ML estimates for real and hypothetical materials (not simulated directly)

ML-r2SCAN shifted to the HSE06 gap run on Ca6In2N11ScU2 in I4/mmm, no. 139 finished: long-wavelength refractive index = 2.59
ML-r2SCAN shifted to the HSE06 gap run on Cs4F10Mg3 in Cmce, no. 64 finished: long-wavelength refractive index = 1.483
ML-r2SCAN shifted to the HSE06 gap run on CuFMg30O32 in P4/mmm, no. 123 finished: long-wavelength refractive index = 1.76
ML-r2SCAN shifted to the HSE06 gap run on CaHfSc2Se6 in R3, no. 146 finished: long-wavelength refractive index = 2.72
ML-r2SCAN+rVV10 shifted to the HSE06 gap run on Br2Cl2H4IIn4N in P4bm, no. 100 finished: long-wavelength refractive index = 2.21
ML-r2SCAN+U+rVV10 shifted to the HSE06 gap run on Cl10Mn2SrTl3 in P2_1/c, no. 14 finished: long-wavelength refractive index = 2.02
ML-r2SCAN shifted to the HSE06 gap run on Re3P6TeO24 in R3 finished: long-wavelength refractive index = 2.11
ML-r2SCAN+rVV10 shifted to the HSE06 gap run on AsLiNa2 in P6_3/mmc, no. 194 finished: long-wavelength refractive index = 2.60